Within ML-r2SCAN, the neutral point defect V_N in Be7C2N2 (Pmma) (N-rich) is found to have a formation energy of 5.46 eV. a FeAl/AlGaAs2(001) Schottky junction was studied in ML-r2SCAN, where its interface energy per unit area equals 1.07 J/m^2. Within ML-r2SCAN, Hf3WN6 (Pcca) is found to have a valence-band hole effective mass of 0.99 m0. Ag2PdRa3 (P6_3/mmc) was studied in ML-r2SCAN, where its electrical resistivity at 300 K equals 42.2 μΩ-cm. Within ML-r²SCAN+U+rVV10, KV2SbOF14 (C222) is found to have a predicted bandgap energy of 3.56 eV. Within ML-r2SCAN, ScPtSn (Pnma) is found to have a plasma frequency of 3.83 eV. monolayer GeSe contacted by Ag(110) was studied in ML-r²SCAN+rVV10, where its Wad (unrelaxed) equals 0.97 J/m^2. Sc3CoWO6S3 (P6_3/m) was studied in ML-r2SCAN, where its shear modulus equals 59 GPa. DyVO4 (I4122) was studied in ML-r²SCAN+U, where its valence-band hole effective mass equals 3.8 m0. Within ML-r²SCAN+rVV10, amorphous Zn63Ge24Ta9Al4 oxide (remark: a learned potential made the glass) is found to have a formation energy E_f of -1.90 eV per atom. Within ML-r²SCAN with HSE06 band edges, interstitial O in Hf7ZrO16 (P1) (in the growth that favours it most) (remark: further charges may be stable) is found to have a formation energy ΔEf with the Fermi level at the center of the bandgap of 1.08 eV. Within ML-r²SCAN+rVV10, Al(111) on top of MgCO3(10−14) (remark: this method failed a lab check) is found to have a work of separation W_sep of 0.34 J/m^2. Within ML-r2SCAN, Sr2InAlO5 (Pbcn) (remark: without LO-TO splitting) is found to have a maximum zone-center phonon frequency (no LO-TO splitting) of 822 cm⁻¹. Rb2AgTaS4 (Fddd) was studied in ML-r²SCAN+rVV10, where its predicted bandgap energy equals 2.80 eV. Ge5AuGa4 (P4/mmm) was studied in ML-r2SCAN, where its bulk elastic modulus equals 71 GPa. Within ML-r2SCAN, a ZrRuSi/ZnS(110) Schottky junction is found to have an interface energy per unit area of 0.45 J/m^2. The neutral point defect V_O in ScHf2O3 (Immm) (O-rich) was studied in ML-r2SCAN, where its formation energy equals 6.08 eV. BiRhSe (P2_13) was studied in ML-r²SCAN+rVV10, where its bulk elastic modulus equals 116 GPa. NaBeTiF7 (R3) was studied in ML-r²SCAN+U, where its formation energy equals -3.50 eV per atom. Ba2SrSi6O15 (Cmce) (at 300 K) was studied in ML-r2SCAN, where its lattice contribution to thermal conductivity in the isotopically pure limit equals 2.26 W/m-K. Rb3Fe2GaO6 (P2_1) was studied in ML-r2SCAN, where its predicted bandgap energy equals 2.64 eV. Within ML-r2SCAN, Sr8LaY2Sc2Ni4 (Pmm2) is found to have a plasma frequency of 1.73 eV. Within ML-r2SCAN, amorphous Fe–Ta–Si alloy (74 at.% Fe, 11 at.% Ta and 15 at.% Si) (remark: a learned potential made the glass) is found to have a formation energy E_f of -0.01 eV per atom. Within ML-r²SCAN with HSE06's shift, a-ZrAlOx (Zr:Al = 57:43) (remark: a learned potential made the glass; this method failed a lab check) is found to have a predicted Tauc-plot optical bandgap of 5.31 eV.